| Compound | Space group | System | Theory | Remark | Result |
|---|---|---|---|---|---|
| Cs₁₆Ce₃Ti₃In₄O₂₆ | P1, triclinic | Hᵢ defect, under the most favorable growth conditions for the defect | ML-r2SCAN with HSE06 band edges | further charges may be stable | formation energy with the Fermi level at midgap 0.0 eV |
| Zn0.125Cd0.875Se/Cd0.625Mg0.375S on Zn0.625Cd0.375Se(001) | - | - | ML-HSE06 + SOC | this method failed a lab check | ΔEc (Cd₀.₆₂₅Mg₀.₃₇₅S relative to Zn₀.₁₂₅Cd₀.₈₇₅Se) 0.5 eV |
| interface of PbHf₀.₂₅Ti₀.₇₅O₃ with PbTiO₃, coherently strained to (001)-oriented PbZr₀.₅Hf₀.₅O₃ | - | - | an ML model of a dielectric-dependent hybrid + SOC | this method failed a lab check | ΔEc (PbTiO₃ relative to PbHf₀.₂₅Ti₀.₇₅O₃) -0.1 eV |
| PuMnAl2 | Cmcm | - | ML-r2SCAN meta-GGA | - | G 53 GPa |
| Cu(111)/CaO(001) interface | - | - | ML-r2SCAN+rVV10 with HSE06 band edges | - | Schottky barrier height for electrons 2.8 eV |
| Pnma Sr2Sn(001) on Fm-3m Au(110) | - | - | ML-r2SCAN+rVV10 | this method failed a lab check | ideal work of separation 2.2 J m-2 |
| glassy Zr₁₅.₂Hf₁₁.₈Si₁₁O₃₄.₁N₂₇.₉ | - | - | ML-r2SCAN with HSE06's shift | a learned potential made the glass; this method failed a lab check | predicted Tauc band gap 3.5 eV |
| scandium sesquisulfide | R3̄, rhombohedral | (112̄6) surface plane, from the bulk band edges | ML-r2SCAN meta-GGA | - | VBM depth below vacuum 5.8 eV |
| Rb₃ZrO₆ | P1, triclinic | - | ML-HSE06 hybrid DFT | - | ε_inf 2.5 |
| Ni₅Au | Cmmm, orthorhombic | (110) surface plane | ML-r2SCAN meta-GGA | - | vacuum work function 4.6 eV |
| Mn₃Mg₂O₈ | C2, monoclinic | - | ML-r2SCAN+U | - | effective mass (holes) 7 m_0 |
| Sr₂LaInN | P4/mmm, tetragonal | - | ML-r2SCAN+rVV10 | - | plasma energy ħω_p 2.6 eV |
| interface of InGaAs (In fraction 0.8125) with ZnCdSe (Zn fraction 0.5), coherently strained to (001)-oriented In₀.₆₂₅Al₀.₃₇₅As | - | - | ML-HSE06 + SOC | this method failed a lab check | ΔEc (Zn₀.₅Cd₀.₅Se relative to In₀.₈₁₂₅Ga₀.₁₈₇₅As) 0.4 eV |
| Mg₁₃Pt₈Al₂Ga₆ | Fm3̄m, cubic | - | ML-r2SCAN meta-GGA | - | predicted band gap Eg 0.0 eV |
| CsCa2Cl5 | I4/mcm | (101) surface, from the bulk band edges | ML-r2SCAN+rVV10 | - | VBM depth below vacuum 7.3 eV |
| monolayer GaTe on NbSe2 | - | - | ML-r2SCAN+rVV10 | - | ideal work of separation (unrelaxed) 0.3 J m-2 |